# Surrogate-model predictions for real and hypothetical materials (not first-principles results)

YAl3As4 (P63) | ML-r²SCAN | average electron effective mass 0.56 m_0
a-Zr₀.₈Mg₀.₂O₁.₈ gate dielectric on GaN | ML-r2SCAN with hybrid band edges (remark: a learned potential made the glass; this method failed a lab check) | CBO (Zr₀.₈Mg₀.₂O₁.₈ − GaN) 1.46 eV
monoclinic AgAl(SeO₄)₂ (No. 12) | ML-r²SCAN | hole mass 5.5 m_0
Cu3Ag (Pm-3m), Ag and Cu on each other's sites, charge: 0 | ML-r²SCAN | formation energy of a close antisite pair -0.02 eV